ML-HSE06+SOC gives In0.6875Al0.3125As/AlSb on InP(001) (remark: this method failed a lab check) a hole barrier from the first layer into the second of -0.6 eV.